Estimates, from a fitted model

For each compound: ML-estimated lattice thermal conductivity [W/(m K)]; ML-estimated highest Raman-active frequency [cm-1]
Zr0.8Ti0.2SeS = 1.92 340
Fe1 Ge2 Te1 = 2.97 280
intermetallic HfRuIn = 4.63 230
ZrMoP [P-62m] = 13.4 400
rubidium indium bismuth sulfide (RbInBi2S4) = 0.78 290
calcium iron carbide (Ca4.7Fe9.3C7) [P-6, No. 174] = 9.5 860
Ni2SbPd5 = 2.27 240
rubidium tin mercury selenide (Rb2SnHgSe4) = 0.53 240
barium yttrium silver sulfide (BaYAgS3) [C2/m, No. 12] = 1.68 280
barium calcium antimonide (Ba2CaSb2) = 0.98 160
iron cobalt arsenide (Fe0.7Co0.3As2) = 13.0 350
copper indium aluminum selenide (CuIn0.44Al0.56Se2) = 3.53 360
niobium cobalt nickel antimonide (Nb0.86Co0.98Ni0.02Sb) [F-43m, No. 216] = 4.13 270
SmPSc = 6.8 300
neodymium iron germanide (NdFe4Ge12) = 2.22 300
Al3 Ge7 K3 Se20 = 0.98 400
Ti5Fe0.72Sb2.28 = 4.87 320
intermetallic Ti5Fe0.39Sn2.61 = 4.16 320
NbAlCo [F-43m] = 11.7 370
intermetallic YMgNi4 = 6.5 320
YbBe2O2 [P-3m1] = 11.6 790
intermetallic Nd6FeNa2 = 1.39 160
Ge1 Pt2 Y1 = 2.22 230
RuGe0.3Sb2Te0.7 [Im-3] = 1.70 240
manganese zinc antimonide (Mn2ZnSb2) = 2.44 210
cerium europium manganese antimonide (Ce2Eu3Mn6Sb8) = 1.75 220
NbAl0.8Cu1.2 = 7.4 380
Ca0.98Fe3.94Sb12.08Ru0.06 = 1.59 250
Ce0.89Co4Sb11.52As0.5 = 2.31 260
Bi1 Ca2 Sb2 = 1.23 190
gallium sulfide (Ga4S3) = 3.39 350
TaCo2As = 4.43 280